Formula	Space group	Theory	C33 [GPa]
RhVO₄	R3	ML-DFT-r2SCAN	297
CoPt₈	I4/mmm	ML-DFT-r2SCAN	341
La₂Sc₁₈Al₆Rh₁₃	P4/mmm	ML-DFT-r2SCAN	126
Ta₂Ni₃Ge	P6₃/mmc	ML-DFT-r2SCAN	400
Y₄Zr₃O₁₂	P-1	ML-DFT-r2SCAN	263
HoNb₄Al₈	Pm	ML-DFT-r2SCAN	250
MnRh₅Ga₄	P4/ncc	ML-DFT-r2SCAN	313
Ba₃NiAl	R-3	ML-DFT-r2SCAN	19
Ca₄Sr₃Sn	Pmm2	ML-DFT-r2SCAN	29
Ba3Ni2HfO9	P-3m1	ML-r²SCAN+U	275
CsHoP₄O₁₂	C2/c	ML-DFT-r2SCAN	89
Mn₃GaZrSe₈	R3m	ML-DFT-r2SCAN	73
Sr₅W₂N₇	P-1	ML-DFT-r2SCAN	125
TaPt₄	I4/m	ML-DFT-r2SCAN	375
La₂TlCd₄In₂P	R-3m	ML-r²SCAN+rVV10	86
Mg₄Sb	Imma	ML-DFT-r2SCAN	69
La7Zn5Ag7Sn3Pd18	Imm2	ML-DFT-r2SCAN	146
Sr₁₇Mn₂₁Rh₂Au₇	P-6m2	ML-DFT-r2SCAN	67
Ge₂PbWO₇	Cc	ML-DFT-r2SCAN	138
Y₂TaGePd	C2/c	ML-DFT-r2SCAN	163
ScCaZn	P-62m	ML-DFT-r2SCAN	65
Y₅IrSe₄	I4/mmm	ML-r²SCAN+rVV10	154
Ni2Ag2Zn3	C2/m	ML-DFT-r2SCAN	175
Sc₄GaPt₂Ag	R-3m	ML-DFT-r2SCAN	191
Nb3Hf2	C2/m	ML-DFT-r2SCAN	204
ScTaCr₂	P3m1	ML-DFT-r2SCAN	179
PtGaCrO₆	P4₂nm	ML-DFT-r2SCAN	487
Ca₃Sb	I-4	ML-DFT-r2SCAN	54
Mn₂V₅O₁₅	P4/mcc	ML-r²SCAN+U	101
Ca₆Ir₃Rh₂Au₆	C2/m	ML-r²SCAN+rVV10	145
SmPd₂Mg	Pnma	ML-DFT-r2SCAN	127
Sr2La4Cu2Sn9Ge	P6/mmm	ML-DFT-r2SCAN	95